Estimated by a model fitted to DFT

Compound, Space group, Case, Functional, Remark, Result
MgO, Fm-3m, Cl on O's site next to I on O's site, ML-DFT-HSE06, shallow levels aren't counted, trap level Et − Ev (2+/0) 5.84 eV
monoclinic gallium oxide, -, complex of a potassium dopant on a gallium site and an oxygen-site vacancy, surrogate DFT-HSE06, shallow levels aren't counted, trap level Et − Ev (1+/0) 0.88 eV
cubic scandium oxide, -, complex of a magnesium dopant on a scandium site and a scandium-site vacancy, estimated DFT-HSE06, shallow levels aren't counted, trap level Et − Ev (1-/2-) 1.99 eV
2H-aluminum nitride, -, complex of a carbon dopant on a nitrogen site and a zinc dopant on an aluminum site, ML-predicted DFT-HSE06, shallow levels aren't counted, trap level Et − Ev (3+/2+) 0.95 eV
ordered Hf₀.₅Zr₀.₅O₂, Pc, "complex of a fluorine dopant on an oxygen site and a manganese dopant on a hafnium site, ordered arrangement of the alloy atoms", ML-estimated DFT-HSE06, shallow levels aren't counted, trap level Et − Ev (2+/1+) 0.82 eV
A-type lanthanum oxide, -, complex of a carbon dopant on an oxygen site and interstitial manganese, ML-predicted DFT-HSE06, shallow levels aren't counted, trap level Et − Ev (2-/3-) 4.86 eV
zinc-blende indium phosphide, F4̄3m, complex of a tantalum dopant on an indium site and interstitial chlorine, ML-estimated DFT-HSE06, shallow levels aren't counted, trap level Et − Ev (3+/1+) 0.24 eV
quartz (silica), P3₂21, complex of a carbon dopant on an oxygen site and an oxygen self-interstitial, estimated DFT-HSE06, shallow levels aren't counted, trap level Et − Ev (1+/0) 2.73 eV
zinc-blende AlAs, F-43m, Cd on Al's site next to Ga on As's site, ML-predicted DFT-HSE06, shallow levels aren't counted, trap level Et − Ev (1-/2-) 1.43 eV
zinc-blende GaAs, F-43m, vacancy of Ga next to interstitial Na, ML-estimated DFT-HSE06, shallow levels aren't counted, trap level Et − Ev (1-/2-) 0.15 eV
molybdenite (molybdenum disulfide), P6₃/mmc, complex of a carbon dopant on a molybdenum site and a silicon dopant on a sulfur site, ML-DFT-HSE06, shallow levels aren't counted, trap level Et − Ev (0/1-) 0.5 eV
alpha-tin monoxide, P4/nmm, complex of a zinc dopant on a tin site and interstitial chlorine, ML-DFT-HSE06, shallow levels aren't counted, trap level Et − Ev (1+/0) 0.11 eV